Estimated by a model fitted to DFT

Formula & Space group & Case & Functional & Remark & Result \\
\hline
4H-silicon carbide & P63mc & Hf interstitial migration, q=+2 & surrogate DFT (r2SCAN) & - & migration barrier 2.34 eV \\
hafnia (HfO2) & Pca21 & Cd_Hf–Lu_Hf center & surrogate hybrid DFT (HSE06) & shallow levels aren't counted & (1-/3-) charge transition level above the VBM 1.46 eV \\